Properties predicted by machine learning for real and hypothetical materials.

Crystal & Symmetry & Method & Refractive index anisotropy (Δn) \\
\hline
TiO(SeO4) & C2/c & ML-HSE06 hybrid DFT & 0.275 \\
Zn(TaH3)CO3 & P4/mmm & ML-r²SCAN and r²SCAN+rVV10 & 0.099 \\
RbTbCdTe3 & Cmcm & ML-r²SCAN and r²SCAN+rVV10 & 0.425 \\
HfPtO4 & I4_1md & ML-r2SCAN meta-GGA & 0.176 \\
Na3Li5Mn3SbO12 & C2 & ML-HSE06 hybrid DFT & 0.335 \\
CaRh2Se4 & Fddd & ML-r²SCANh, of the electrons alone, at long wavelengths & 0.669 \\
Li4Sn2Ge7O18 & P-1 & ML-HSE06 hybrid DFT & 0.062 \\
Cs2NiSe16 & P4_2/nbc & ML-r²SCAN, of the electrons alone, at long wavelengths & 0.263 \\